Formula  Space group  Method  Im ε_inter at ħω = 0.5 eV
Eu3As6Pd2Pt4  Cm  ML-r2SCAN  62